Formula  Space group  Method  Result
C7H7MgNO6  #15  ML-r2SCAN+rVV10 shifted to the HSE06 gap  α_direct at λ = 589 nm 0 per μm
RhScTiMn  #99  ML-r²SCAN  spin-orbit-corrected cohesive energy E_coh 4.8 eV per atom